Surrogate-model predictions

[ML-predicted r2SCAN+rVV10] Ti2AlN(0001) grown on Ni2In3(01-11): ideal work of separation = 3.33 J m⁻²
[ML-predicted r2SCAN+rVV10] Fm-3m Fe3Al(111) on P63/mmc Ti3SiC2(0001): ideal work of separation = 4.76 J m⁻²
[ML-predicted r2SCAN+rVV10] calcium(001)/aluminum fluoride (01−12) (rhombohedral trifluoride type) (remark: this method failed a lab check: a work of adhesion's change between two substrates): ideal work of separation = 1.09 J m⁻²
[ML-predicted r2SCAN+rVV10] rhodium(001)/Sr-terminated SrVO3(001) (cubic perovskite type) (remark: this method has passed no lab check, and failed one on pairs that react): ideal work of separation = 1.43 J m⁻²
[ML-predicted r2SCAN+rVV10] Fm-3m HfB12(110) on R-3m RbHoSe2(10-14) (remark: this method failed a lab check: work of separation): ideal work of separation = 1.31 J m⁻²
[ML-predicted r2SCAN+rVV10] tungsten carbide (10-10) grown on cadmium fluoride (110) (remark: this method failed a lab check: work of separation): ideal work of separation = 0.83 J m⁻²
[ML-predicted r2SCAN+rVV10] Pt2B(0001) grown on fcc cobalt(100): ideal work of separation = 4.13 J m⁻²
[ML-predicted r2SCAN+rVV10] YPt2(110) grown on MgAg(110): ideal work of separation = 2.74 J m⁻²
[ML-predicted r2SCAN+rVV10] MnPd(110) grown on terbium(0001): ideal work of separation = 3.34 J m⁻²
[ML-predicted r2SCAN+rVV10] Fm-3m Co2FeAl(110) on Pm-3m MgAg(100): ideal work of separation = 2.56 J m⁻²
[ML-predicted r2SCAN+rVV10] thallium(10-10) grown on niobium(110): ideal work of separation = 2.08 J m⁻²
[ML-predicted r2SCAN+rVV10] nickel monosilicide (111) grown on RbSmS2(10-14) (remark: this method failed a lab check: work of separation): ideal work of separation = 1.22 J m⁻²
[ML-predicted r2SCAN+rVV10] Fm-3m K2Te(110) on I-42d MgGeAs2(110): ideal work of separation = 0.49 J m⁻²
[ML-predicted r2SCAN+rVV10] P-3m1 Co2AlSi2(01-11) on Fm-3m PbSe(100) (remark: this method failed a lab check: work of separation): ideal work of separation = 0.94 J m⁻²
[ML-predicted r2SCAN+rVV10] lanthanum oxysulfide (0001) grown on KLaTe2(10-14): ideal work of separation = 0.57 J m⁻²
[ML-predicted r2SCAN+rVV10] Nb6C5(11-1) grown on platinum monogermanide (001): ideal work of separation = 3.04 J m⁻²
[ML-predicted r2SCAN+rVV10] Fm-3m ThSe(100) on P4/nmm BaZrN2(001) (remark: this method failed a lab check: work of separation): ideal work of separation = 1.21 J m⁻²
[ML-predicted r2SCAN+rVV10] I4/mcm Cr5B3(112) on Pm-3m CuAu3(100): ideal work of separation = 3.69 J m⁻²
[ML-predicted r2SCAN+rVV10] YPt3(100) grown on tungsten diselenide (0001) (remark: this method failed a lab check: work of separation): ideal work of separation = 1.17 J m⁻²
[ML-predicted r2SCAN+rVV10] magnesium diboride (0001) grown on scandium monogermanide (001): ideal work of separation = 3.29 J m⁻²
[ML-predicted r2SCAN+rVV10] bismuth selenide (0001) grown on BaMg2Bi2(0001): ideal work of separation = 0.41 J m⁻²
[ML-predicted r2SCAN+rVV10] triiron aluminide (100) grown on scandium antimonide (100): ideal work of separation = 2.74 J m⁻²
[ML-predicted r2SCAN+rVV10] PrMg2(110) grown on lithium(110): ideal work of separation = 1.33 J m⁻²
[ML-predicted r2SCAN+rVV10] iridium(111)/nickel monosilicide (111) (MnP type) (remark: this method has passed no lab check, and failed one on pairs that react): ideal work of separation = 4.37 J m⁻²
[ML-predicted r2SCAN+rVV10] copper(111) grown on silver metasilicate (010) (remark: this method failed a lab check: work of separation): ideal work of separation = 2.1 J m⁻²
[ML-predicted r2SCAN+rVV10] Pmc21 AlGaN2(100) [wurtzite (11-20)] on P-3m1 La2O3(01-11): ideal work of separation = 2.08 J m⁻²
[ML-predicted r2SCAN+rVV10] hafnium(0001) grown on sodium chloride (110) (remark: this method failed a lab check: work of separation): ideal work of separation = 0.77 J m⁻²
[ML-predicted r2SCAN+rVV10] CuAu3(111) grown on Ag2BaGeS4(001) (remark: this method failed a lab check: work of separation): ideal work of separation = 0.89 J m⁻²
[ML-predicted r2SCAN+rVV10] Fm-3m DyH2(111) on P3121 Te(10-10) (remark: this method failed a lab check: work of separation): ideal work of separation = 1.18 J m⁻²
[ML-predicted r2SCAN+rVV10] ruthenium aluminide (100) grown on Cu2CdGeTe4(001) (remark: this method failed a lab check: work of separation): ideal work of separation = 3.26 J m⁻²
[ML-predicted r2SCAN+rVV10] Nb4N5(001) grown on AuSn(10-11): ideal work of separation = 1.3 J m⁻²
[ML-predicted r2SCAN+rVV10] niobium phosphide (001) grown on titanium(III) oxide (01-12): ideal work of separation = 2.7 J m⁻²